Neural-network predictions for real and hypothetical materials:

1. CdNiPtO4 (P63/mmc): ML-DFT-HSE06 electronic polarisability 12.0 Å³ per formula unit
2. Pr₃Pd₂AgIn₃ (P6̄2m, hexagonal): ML-DFT-r2SCAN plasma frequency along the direction where it is lowest 2.57 eV